# ML estimates for materials that may not exist

ML-r²SCAN+rVV10 gives P21/c SrBiO3(011) on P42/mnm SnO2(110) (remark: this method failed a lab check) an ideal work of separation of 1.50 J/m^2.

ML-r²SCAN+rVV10 predicts that a film of TiSb2(110) on Ba2HfS4(001) (remark: this method failed a lab check) has an ideal work of separation of 0.69 J/m^2.

ML-r²SCAN+rVV10 gives a film of Ba2NF(01-12) on cubic GeTe(110) (remark: this method failed a lab check) an ideal work of separation of 0.67 J/m^2.

ML-r²SCAN+rVV10 predicts that a film of Ca(111) on TiS3(001) (remark: this method failed a lab check) has an ideal work of separation of 3.03 J/m^2.